Output of a DFT surrogate (not calculations):

[ML-r2SCAN] rhenium silicide (Re6Si5) [Ibam, No. 72], (121) surface plane: WF = 4.81 eV
[ML-r²SCAN+rVV10] Fm-3m K2O(111) on P4mm PbTiO3(100) (remark: this method failed a lab check): ideal work of separation = 1.38 J/m²
[ML-r2SCAN] Mg2Au in contact with ZnO(000-1): specific interface energy γi = -2.82 J/m²
[ML-r²SCAN+rVV10] η′-Cu6Sn5(100)/orthorhombic BaAu2P4(001) (remark: this method failed a lab check): ideal work of separation = 1.49 J/m²
[ML-r2SCAN] iron hafnium oxide (FeHf3O4) [Pm-3m, No. 221]: modulus of elasticity in shear = 105 GPa
[ML-r2SCAN] tin [I41/amd, No. 141], dilute limit of Ni doping: dissolution energy from the elemental solute = 0.56 eV
[ML-r²SCAN+U] titanium oxide (Ti5O9) [Pm, No. 6] (remark: without LO-TO splitting): ω_max(Γ) = 789 cm-1
[ML-r2SCAN] Ca-Zn-In-Sn compound Ca6ZnIn3Sn2 [P-6m2, No. 187], (10-10) surface plane: γ_surf = 0.68 J/m²
[ML-r2SCAN] amorphous Si76Sr24 oxynitride with 60% N (remark: a learned potential made the glass): εs = 9.3
[ML-r²SCAN+U] La5Te2O12 [C2]: effective hole mass = 8.3 m₀
[ML-r2SCAN] SbI2Cl [C2], (20-1) surface: γ_surf = 0.05 J/m²
[ML-r2SCAN] calcium tungsten oxide (Ca2WO5) [Pna21, No. 33], (110) surface plane: γ_surf = 0.90 J/m²
[ML-r²SCAN+rVV10] rubidium silver bromide (RbAg6Br12) [R-3, No. 148]: estimated band gap = 0.00 eV
[an ML model of the study of adsorption in HSE06 (starting from r²SCAN's structures)] VMn2B4 [Immm], (100) surface: HSE06-calculated chlorine adsorption energy ΔE_Cl = -1.71 eV
[ML-HSE06] ordered Cd0.5Zn0.5O [Pmn21, No. 31]: electronic part of the relative permittivity (εel) = 4.61
[ML-r2SCAN] Sr-Au-Zn compound Sr3Au2Zn9 [Immm, No. 71]: Drude plasma frequency = 4.33 eV
[ML-r²SCAN+rVV10] Ba-Th-Bi compound BaThBi2 [R-3m, No. 166]: modulus of elasticity in shear = 24.9 GPa
[ML-r²SCAN+rVV10] La-Ir-In compound La5IrIn2 [Pbam, No. 55], (010) surface plane: γ_surf = 0.97 J/m²
[ML-r2SCAN] strontium rhenium oxide (SrRe4O12) [P4/mmm, No. 123]: incompressibility = 234 GPa
[ML-r2SCAN] Sr5Mg2Bi6 [Pbam], (100) surface: WF = 3.14 eV
[ML-r²SCAN with HSE06 band edges] YIr on β-Ga2O3(100) (remark: this method failed a lab check): electron barrier height = 0.10 eV
[ML-HSE06, on the structure from r²SCAN] Ag2In2Mg3S9Si [C2, No. 5]: optical dielectric constant ε∞ calculated with HSE06 = 4.78
[ML-r²SCAN+rVV10] strontium nitride (Sr5N4) [Cmce, No. 64] (remark: without LO-TO splitting): ω_max(Γ) = 744 cm-1
[ML-HSE06] AsCuNa2Se4 [I-4, No. 82]: estimated band gap = 1.48 eV